# Output of a DFT surrogate for real and hypothetical materials

Formula & Space group & System & Functional & Remark & Result \\
\hline
MgBe2S3 & Cc, monoclinic & Li_Mg defect, at the allowed chemical potentials that minimize its formation energy & ML-r2SCAN with HSE06 band edges & further charges may be stable & defect formation energy at mid-gap -0.22 eV \\
ordered Ge0.5Si0.5 & F-43m, cubic & P_Si defect, at the allowed chemical potentials that minimize its formation energy & ML-r2SCAN with HSE06 band edges & further charges may be stable & defect formation energy at mid-gap 0.54 eV \\
Mg2Si2AsP3 & C2, monoclinic & Ni_Mg defect, at the allowed chemical potentials that minimize its formation energy & ML-r2SCAN with HSE06 band edges & further charges may be stable & defect formation energy at mid-gap 1.28 eV \\
Bi2S6O21 & P-1, triclinic & Zr_Bi defect, at the allowed chemical potentials that minimize its formation energy & ML-r2SCAN+rVV10 with HSE06 band edges & further charges may be stable & defect formation energy at mid-gap 1.25 eV \\
Ba2GeO4 & P21/c & Y on Ba's site, in the growth that favours it most & ML-r2SCAN with HSE06 band edges & further charges may be stable & defect formation energy at mid-gap 0.14 eV \\
SrDy2S4 & P4/nmm & S vacancy & an ML model of the study of a defect (r2SCAN+rVV10, against HSE06's band edges) & further charges may be stable & defect formation energy (DFE) with E_F at the center of the band gap, under defect-favoring growth conditions -1.05 eV \\
CsKGeSe3 & C2/m, monoclinic & Ge_Cs defect, at the allowed chemical potentials that minimize its formation energy & ML-r2SCAN+rVV10 with HSE06 band edges & further charges may be stable & defect formation energy at mid-gap 1.33 eV \\
CuZn2AlSe4 & I-42m, tetragonal & vanadium atom occupying a Zn lattice site, at the allowed chemical potentials that minimize its formation energy & ML-r2SCAN with HSE06 band edges & further charges may be stable & defect formation energy at mid-gap 1.13 eV \\